Estimated by a model fitted to DFT

NbSb2(001)/Y3GaO6(110) interface by ML-r2SCAN+rVV10 (remark: this method failed a lab check: work of separation) → work of separation 1.41 J/m²